Surrogate-model predictions

formula  method  remark  work of separation [J/m²]
cubic NaF(100) deposited on rhombohedral CuRhO2(10-11)  surrogate r²SCAN+rVV10  -  0.4
tetragonal Nb3Si2(111) deposited on rhombohedral PdCoO2(0001)  surrogate r²SCAN+rVV10  -  5.3
monoclinic Ni3Sn4(001) deposited on cubic CsPbF3(110)  surrogate r²SCAN+rVV10  this method failed a lab check: work of separation  0.6
trigonal Ti3O(10-11) deposited on orthorhombic Ca2SiO4(100)  surrogate r²SCAN+rVV10  this method failed a lab check: work of separation  1.4
tetragonal Mo2N(001) deposited on body-centered cubic V(110)  surrogate r²SCAN+rVV10  -  4.9
Fd-3m LaPt2(111) on P63/mmc Ru(0001)  surrogate r²SCAN+rVV10  -  3.6
L12 NbRh3(100) deposited on cubic HfRu(100)  surrogate r²SCAN+rVV10  -  5.5
tetragonal SnO2(101) deposited on tetragonal KAgO(101)  surrogate r²SCAN+rVV10  -  0.9
Pnma Co2Si(100) on Fm-3m Ni(100)  surrogate r²SCAN+rVV10  -  4.4
tetragonal InBi(001) deposited on bct In(101)  surrogate r²SCAN+rVV10  -  0.6
trigonal SiTe2(10-10) deposited on tetragonal Sn(100)  surrogate r²SCAN+rVV10  -  0.4
ζ-Fe2N-type W2C(101) deposited on hexagonal Sm(0001)  surrogate r²SCAN+rVV10  -  3.9
P63/mmc Hf(0001) on F-43m AlSb(111)B  surrogate r²SCAN+rVV10  this method failed a lab check: work of separation  2.9
trigonal NiTe2(0001) deposited on orthorhombic Pd3S(001)  surrogate r²SCAN+rVV10  -  1.7
Fe(110) on CoSi2(110) (fluorite structure)  surrogate r²SCAN+rVV10  this method has passed no lab check, and failed one on pairs that react  4
cubic HfRu(100) deposited on tetragonal Nb3B2(100)  surrogate r²SCAN+rVV10  -  5.9